# Properties predicted by machine learning for possibly hypothetical materials (not first-principles results)

- TiCu on AlGaN2(10-10): ML-r²SCAN with HSE06 band edges (remark: this method failed a lab check) Ec − EF at the interface 1.31 eV
- cubic In2Ta9Sc3YN21 (Ia-3, No. 206): ML-r²SCAN+rVV10 mh* 0.94 m_0
- tetragonal Nb3Pr3La6C7 (I4/mmm, No. 139): ML-DFT (r2SCAN) modulus of rigidity 36.3 GPa
- monoclinic Nb3Cs5As2P10O40 (P21, No. 4), (010) slab, from the bulk band edges: ML-DFT (r2SCAN) IP 7.46 eV